Neural-network predictions for possibly hypothetical materials (not first-principles results)

Pd(111)/single-layer PtTe₂ contact by ML-r²SCAN+rVV10 → energy per unit area to separate the interface into unrelaxed slabs 1.93 J/m^2
KSnIO6 in P6322, (0001) surface by ML-r²SCAN → IP 5.57 eV
Fe(110)–TeO₂(101) interface by ML-r²SCAN+rVV10 with HSE06 band edges → Schottky barrier to the conduction band 1.82 eV
junction between β-Al₁.₅In₀.₅O₃ and β-AlGaO₃ on β-Al₂O₃(010) by an ML model of a dielectric-dependent hybrid + SOC (remark: this method failed a lab check) → valence band step from β-AlGaO₃ to β-Al₁.₅In₀.₅O₃ -0.17 eV
Sc₅Mg₄Pd₂ in Pbam by ML-r²SCAN → predicted band gap 0.00 eV
Ir(100)/single-layer α-In₂Se₃ (tetrahedral In down) contact by ML-r²SCAN+rVV10 with HSE06 band edges (remark: this method failed a lab check) → Schottky barrier to the conduction band 0.12 eV
Hf₂BiAs in P6₃/mmc, paired Bi-on-As and As-on-Bi antisites, charge: 0 by ML-r²SCAN → formation energy of a pair of neighbouring anti-site defects 1.22 eV
La7Ni8ScO16(O2)8 in P1 by ML-r²SCAN+U → enthalpy of formation -1.87 eV/atom
Li₂PdBr₆ in P2₁ by ML-r²SCAN+rVV10 (remark: without LO-TO splitting) → highest phonon wavenumber at q = 0 (without LO–TO splitting) 315 1/cm
LuCo₄B in P6/mmm, (213̄1) facet by ML-RPBE → carbon adsorption energy calculated with the RPBE functional 1.29 eV
La3Au4Zn7 in Immm, (123) surface by ML-r²SCAN → workfunction 3.58 eV
a-LaO₀.₉₁N₀.₃₉/3C-SiC heterojunction by ML-r²SCAN with hybrid band edges (remark: a learned potential made the glass; this method failed a lab check) → conduction band offset (CBO, La₁O₀.₉₁N₀.₃₉ relative to 3C-SiC) 1.21 eV
Sr₂AgZn₄Ni₃ in P4̄m2 by ML-r²SCAN → Drude plasma frequency 4.11 eV
Li₇IrO₆ in R3 by ML-HSE06 → clamped-ion dielectric permittivity ε(∞) 4.22
calcium zinc oxysulfide in Cmc2₁ by ML-r²SCAN (remark: without LO-TO splitting) → highest phonon wavenumber at q = 0 (without LO–TO splitting) 571 1/cm
gallium antimonide in F4̄3m, vacant antimony site, growth conditions most conducive to defect formation by ML-r²SCAN+rVV10 with HSE06 band edges (remark: further charges may be stable) → defect formation energy at mid-gap 2.61 eV
Zr₂Cu in P2₁/m by ML-r²SCAN → Drude plasma frequency 2.73 eV
Ba₃MgTe₂S₃ in P6₃/mcm, (112̄5) facet by ML-r²SCAN+rVV10 → surface energy per unit area 0.47 J/m^2
I41/amd TbVO4(100) on Fm-3m ZrO2(111) by ML-r²SCAN+rVV10 with HSE06 band edges (remark: 4f levels left out) → valence band step from ZrO₂ to TbVO₄ -0.66 eV
V4Co7Ni3Rh2 in P-6m2 by ML-r²SCAN → predicted band gap 0.00 eV
KZnBr₃·2H₂O in P2₁/c, (010) facet by an ML model of the study of adsorption in HSE06 (starting from r²SCAN's structures) → E_ads of H₂O (HSE06) -0.57 eV
Cs₂Ta₂Br₃Cl₉ in P1 by ML-r²SCAN+rVV10 → mh 5.8 mₑ
Sr₂SeS in P4/mmm, chlorine dopant on a sulfur site by ML-HSE06 (remark: further charges may be stable) → ε(+/0) − Ev 3.22 eV
Se28H32Cl2CuN8O2 in P-1 by ML-r²SCAN+rVV10 → B0 15.6 GPa